Surrogate-model predictions

estimated HSE06 gives the Sr–Cu complex (Sr_Mg–Cu_i) in MgO (remark: shallow levels aren't counted) a trap level E_t − E_v (+2/+1) of 2.38 eV.
ML-HSE06 predicts that the P–S complex (P_Ge–S_Ge) in Ge has an association energy for P_Ge^{•} + S_Ge^{×} ⇌ (P_Ge–S_Ge)^{•} (energy released on pairing) of 0.92 eV.
ML-predicted HSE06 predicts that the Si–Y complex (Si_Zn–Y_Zn) in zinc-blende ZnS has an association energy for Si_Zn^{×} + Y_Zn^{•} ⇌ (Si_Zn–Y_Zn)^{•} (energy released on pairing) of 0.51 eV.
ML-HSE06 predicts that the S–Sb complex (S_N–Sb_Al) in AlN has an association energy for S_N^{•} + Sb_Al^{••} ⇌ (S_N–Sb_Al)^{•••} (energy released on pairing) of -1.34 eV.
estimated HSE06 gives the P–C complex (P_Si–C_i) in β-Si3N4 (remark: shallow levels aren't counted) a trap level E_t − E_v (-1/-3) of 4.81 eV.
ML-estimated HSE06 predicts that Hf on Zr's site next to interstitial Co in monoclinic ZrO2 (P21/c) has an association energy for Fermi level at the host's own trapped hole's level (energy released on pairing) of 0.07 eV.
estimated HSE06 predicts that the Ni–Si complex (Ni_Si–Si_C) in 4H-SiC has an association energy for neutral defects (energy released on pairing) of 1.48 eV.
ML-estimated HSE06 predicts that the O–Sn complex (O_N–Sn_B) in hexagonal BN (remark: shallow levels aren't counted) has a trap depth E_c − E_t (-1/-2) of 0.26 eV.